# Values estimated by a neural network for known or invented materials (not first-principles results)

Formula, Space group, System, Method, Median free path (heat carriers) [nm]
triclinic manganese titanium bromide MnTiBr6, P-1, for T = 300 K, ML-r2SCAN+U, 10
monoclinic NaScGe2O6, C2/c, for T = 300 K, ML-r²SCAN, 13
orthorhombic Mn2In3Fe3RhO12, Imma, for T = 300 K, ML-r2SCAN+U, 122
LaBiS3, Aem2, at 300 K, ML-r2SCAN+rVV10, 12
La2VO4(PO4), I-4m2, at 300 K, ML-r²SCAN, 30
BiYS3, P21/m, at 300 K, ML-r2SCAN+rVV10, 39
monoclinic Rb4Ba3Ca3Cu4Sb4Se20, P21/c, for T = 300 K, ML-r2SCAN+rVV10, 14
monoclinic rubidium gallium selenide Rb3GaSe3, P21/c, for T = 300 K, ML-r2SCAN+rVV10, 7
orthorhombic VO2I, Pnma, for T = 300 K, ML-r2SCAN+rVV10, 16
cubic cadmium scandium sulfide CdSc2S4, Fd-3m, for T = 300 K, ML-r²SCAN, 117
monoclinic Al2Se2S, C2/m, for T = 300 K, ML-r2SCAN+rVV10, 38
BaSr3Al4P4O4, C2/m, at 300 K, ML-r²SCAN, 28
orthorhombic barium borate, Pbcn, for T = 300 K, ML-r²SCAN, 5
tetragonal CaYCuO3Cl, P4/nmm, for T = 300 K, ML-r²SCAN, 4
hexagonal sodium vanadium chloride NaVCl3, P63/mmc, for T = 300 K, ML-r2SCAN+U+rVV10, 5
monoclinic Sr2Cu(AuO3)2, P21/c, for T = 300 K, ML-r²SCAN, 31
CuMgF4, C2/c, at 300 K, ML-r²SCAN, 18
Sr4O3Se, P-4m2, at 300 K, ML-r²SCAN, 19
triclinic sodium lead oxide Na8PbO6, P-1, for T = 300 K, ML-r²SCAN, 27
tetragonal magnesium cadmium telluride MgCdTe2, P-4m2, for T = 300 K, ML-r2SCAN+rVV10, 111
NdHo2Tm3S9, P-3c1, at 300 K, ML-r²SCAN, 63
tetragonal CoBO3, P4/m, for T = 300 K, ML-r²SCAN, 104
monoclinic rubidium lithium silver fluoride RbLiAgF6, Cm, for T = 300 K, ML-r²SCAN, 7
monoclinic praseodymium copper iron oxide Pr2CuFeO6, P21/c, for T = 300 K, ML-r2SCAN+U, 44